Surrogate-model predictions

At the ML-predicted r2SCAN+rVV10 level, the P$\bar{6}$m2 MoP(0001)/Fm$\bar{3}$m KBr(100) interface (remark: this method failed a lab check: work of separation) shows an interface separation energy of 0.6 J/m².
At the ML-predicted r2SCAN+rVV10 level, P63/mmc Tc(0001) on P-3m1 SrZn2P2(10-11) (remark: this method failed a lab check: work of separation) shows an interface separation energy of 1.9 J/m².
According to ML-predicted r2SCAN+rVV10, Fd-3m NdMg2(110) on Fm-3m Co(111) has an interface separation energy of 2.9 J/m².
According to ML-predicted r2SCAN+rVV10, the Fd$\bar{3}$m LiZn(100)/P3$_1$21 IrGe$_4$(10$\bar{1}$1) interface has an interface separation energy of 1.8 J/m².
At the ML-predicted r2SCAN+rVV10 level, P3121 Te(10-10) on P42/mnm GeO2(110) shows an interface separation energy of 0.4 J/m².
At the ML-predicted r2SCAN+rVV10 level, P63/mmc Ti2AlN(0001) on Fm-3m Al(111) shows an interface separation energy of 4 J/m².
According to ML-predicted r2SCAN+rVV10, the R$\bar{3}$m RbDyO$_2$(0001)/F$\bar{4}$3m BeS(111)B interface has an interface separation energy of 0.5 J/m².
At the ML-predicted r2SCAN+rVV10 level, the Fm$\bar{3}$m NdS(100)/I$\bar{4}$2d CuAlTe$_2$(001) interface (remark: this method failed a lab check: work of separation) shows an interface separation energy of 0.8 J/m².
According to ML-predicted r2SCAN+rVV10, Ir(001) on GeO2(0001) (quartz structure) (remark: this method failed a lab check: a work of adhesion's change between two substrates) has a work of interfacial separation per unit area of 0.5 J/m².
At the ML-predicted r2SCAN+rVV10 level, P63/mmc AuSn(0001) on P6/mmm NbB2(0001) shows an interface separation energy of 3.4 J/m².
At the ML-predicted r2SCAN+rVV10 level, Sb(0001) on PdSi(011) (MnP structure) (remark: this method has passed no lab check, and failed one on pairs that react) shows a work of interfacial separation per unit area of 0.9 J/m².
According to ML-predicted r2SCAN+rVV10, the P$\bar{6}$m2 WC(11$\bar{2}$0)/P$\bar{4}$m2 AlInAs$_2$(112) [zincblende (110)] interface (remark: this method failed a lab check: work of separation) has an interface separation energy of 2.1 J/m².
According to ML-predicted r2SCAN+rVV10, the I$\bar{4}$2m NiSi$_3$P$_4$(100)/Fm$\bar{3}$m LaN(100) interface has an interface separation energy of 1.6 J/m².
According to ML-predicted r2SCAN+rVV10, the R$\bar{3}$m Ba$_2$PCl(0001)/Pn$\bar{3}$m SiC$_2$N$_4$(111) interface has an interface separation energy of 0.8 J/m².
At the ML-predicted r2SCAN+rVV10 level, the P4/nmm CuMnAs(100)/I4/mmm Pt$_2$Si(112) interface shows an interface separation energy of 2.5 J/m².
At the ML-predicted r2SCAN+rVV10 level, the C2/m NbTe$_2$(10$\bar{1}$)/P4$_1$2$_1$2 SiO$_2$(001) interface (remark: this method failed a lab check: work of separation) shows an interface separation energy of 1 J/m².
At the ML-predicted r2SCAN+rVV10 level, the P4/mmm FePt(001)/Fd$\bar{3}$m YIr$_2$(111) interface shows an interface separation energy of 3.8 J/m².
At the ML-predicted r2SCAN+rVV10 level, the Fm$\bar{3}$m LaBi(100)/P2$_1$2$_1$2 Pd$_7$Se$_4$(100) interface shows an interface separation energy of 1.8 J/m².
According to ML-predicted r2SCAN+rVV10, the P6$_3$/mmc Ti$_2$GaN(0001)/Pmmn RuB$_2$(100) interface has an interface separation energy of 4.9 J/m².
At the ML-predicted r2SCAN+rVV10 level, R-3m LiPb(01-12) on F-43m LiZnP(110) (remark: this method failed a lab check: work of separation) shows an interface separation energy of 0.7 J/m².
According to ML-predicted r2SCAN+rVV10, Fm-3m RbCl(100) on Fm-3m LiH(100) has an interface separation energy of 0.2 J/m².
At the ML-predicted r2SCAN+rVV10 level, Fm-3m Pb(100) on Pnma Na2S5(011) (remark: this method failed a lab check: work of separation) shows an interface separation energy of 0.3 J/m².
At the ML-predicted r2SCAN+rVV10 level, R-3 CaSnO3(0001) on P3121 GeO2(10-10) shows an interface separation energy of 1.5 J/m².
According to ML-predicted r2SCAN+rVV10, the C2/m Ni$_3$Sn$_4$(100)/Fd$\bar{3}$m Ge(111) interface (remark: this method failed a lab check: work of separation) has an interface separation energy of 2.2 J/m².
According to ML-predicted r2SCAN+rVV10, the Pm$\bar{3}$m Ni$_3$Si(100)/P$\bar{3}$m1 SnSe$_2$(0001) interface (remark: this method failed a lab check: work of separation) has an interface separation energy of 3 J/m².
According to ML-predicted r2SCAN+rVV10, the Pm$\bar{3}$m BaMoO$_3$(110)/Pnnm Bi$_2$O$_2$S(110) interface (remark: this method failed a lab check: work of separation) has an interface separation energy of 0.6 J/m².
At the ML-predicted r2SCAN+rVV10 level, the I4$_1$md NbP(001)/P4/nmm ZrSiS(001) interface shows an interface separation energy of 2.4 J/m².
At the ML-predicted r2SCAN+rVV10 level, P63/mmc Tc(0001) on F-43m ZnTe(111)B (remark: this method failed a lab check: work of separation) shows an interface separation energy of 2.1 J/m².
According to ML-predicted r2SCAN+rVV10, the F$\bar{4}$3m InAs(111)A/R$\bar{3}$m Sb$_2$Te$_3$(0001) interface has an interface separation energy of 0.4 J/m².
At the ML-predicted r2SCAN+rVV10 level, CuZn(110) on HfGeO4(112) (scheelite structure) (remark: this method failed a lab check: a work of adhesion's change between two substrates) shows a work of interfacial separation per unit area of 1.5 J/m².
At the ML-predicted r2SCAN+rVV10 level, the I4/mmm In(101)/P6$_3$/m Nb$_3$S$_4$(11$\bar{2}$0) interface shows an interface separation energy of 0.8 J/m².
At the ML-predicted r2SCAN+rVV10 level, Zr-terminated CaZrO$_3$(010) with a Co(0001) overlayer (remark: this method failed a lab check: a work of adhesion's change between two substrates) shows a work of interfacial separation per unit area of 1.5 J/m².